Approximate values: calculated results with some random noise added.

For diffusion of interstitial S in 3C-silicon carbide (net charge 0) (remark: r2SCAN's barrier changed by +0.32 eV from the smaller supercell to the larger, so it may not be converged in the cell's size), the migration barrier (in all three dimensions) at the approximate DFT (r2SCAN) level of theory is 1.35 eV.
The approximate r²SCAN+rVV10 with HSE06 band edges prediction for the hole barrier from the lower sheet into the upper of a vertical SnSe/ZnPS3 heterostructure of monolayers (remark: this method failed a lab check: barrier for holes) is -1.74 eV.
For the Cu interstitial at the interface between the Si layer and the underlying Si0.75Ge0.25(001) (1.66×10¹⁴ per cm²) (remark: the alloy is an ordered stand-in), approximate hybrid DFT (HSE06) gives the partition energy (inside Si less inside Si0.75Ge0.25) as -0.05 eV.
Within the approximate r²SCAN+rVV10 with HSE06 band edges approximation, the hole barrier from the lower sheet into the upper for a vertical MgI2/HfS2 heterostructure of monolayers (remark: this method failed a lab check: barrier for holes) takes the value about 0.0 eV.
The approximate DFT (r2SCAN) prediction for the energy relative to the main interface site (in place of N, in the interior of GaN) of substitutional P on the N site at the Al0.25Ga0.75N/GaN(0001) interface (2.85×10¹⁴ per cm²) is about 0.03 eV.
Property: binding energy (positive if they attract) (Be_Si(-2) + N_C(+1) → Be_Si–N_C(-1)); system: a substitutional Be impurity at the Si site complexed with a substitutional N impurity at the C site in 4H-silicon carbide (P63mc, No. 186); approximate DFT (r2SCAN) value: 1.8 eV.
Modelling a substitutional Ta impurity at the Hf site in HZO (HfZrO4) (Pc, No. 7, an ordered alloy) with approximate DFT (r2SCAN), one finds that the metastable transition level above valence band (-1/-2) is 4.5 eV.
We report the approximate hybrid DFT (HSE06) binding energy (positive if they attract) (between neutral defects) for a substitutional F impurity at the O site complexed with interstitial H in zircon-type ZrSiO4 as about 2.9 eV.
Using approximate hybrid DFT (HSE06), we find that the binding energy (positive if they attract) (Fermi level at the conduction band's bottom) for P on C's site next to vanadium (V, which isn't a vacancy) on Si's site in 4H-SiC (P63mc) is about 1.04 eV.
Entry for diffusion of Ta-site Zn via Ta vacancies in bcc tantalum: approximate DFT (r2SCAN) top of the highest hop in which the guest moves = 1.52 eV.
We consider a missing Ga atom complexed with interstitial H in IGZO (InGaZnO4) (P2/m, No. 10, an ordered alloy) (remark: the host may rearrange around v_Ga–H_i(0); the host may rearrange around v_Ga(0); v_Ga can rearrange into a lower defect), for which the approximate hybrid DFT (HSE06) binding energy (positive if they attract) (between neutral defects) is about 3.70 eV.
With the approximate hybrid DFT (HSE06) functional, the metastable transition level below conduction band (-1/-2) for a substitutional Sr impurity at the Hf site complexed with a substitutional Sr impurity at the Hf site in HZO (HfZrO4) (Pc, No. 7, an ordered alloy) works out to about 4.3 eV.
